Output of a DFT surrogate for possibly hypothetical materials

With ML-r2SCAN+rVV10 with HSE06 band edges, we obtain for R-3c LaAlO3(10-11) on F-43m InP(110) a valence-band edge of LaAlO$_3$ above that of InP of -2.8 eV.
With ML-DFT-r2SCAN, we obtain for SrRh$_6$SiSb$_3$ in P$\bar{6}$m2, hexagonal a predicted VBM–CBM gap of 0.0 eV.
Calculations on hexagonal CdS(10$\bar{1}$0)/cubic CdSe(110) with ML-r2SCAN+rVV10 with HSE06 band edges yield a valence-band edge of CdS above that of CdSe of -0.5 eV.
With ML-r2SCAN+rVV10, we obtain for AgCdCl$_3$ in R$\bar{3}$, rhombohedral a CBM effective mass of 0.3 m_e.